Values estimated by a neural network for real and hypothetical materials (not first-principles results).

Calculations on Ta$_{4}$Rh$_{7}$Pt$_{9}$ (P4/mmm, No. 123) with ML-r²SCAN yield a ΔH$_{f}$ of -0.62 eV/atom.
With ML-r²SCAN, we obtain for CuNiPt$_{14}$ (P4/mmm, No. 123) a ΔH$_{f}$ of -0.05 eV/atom.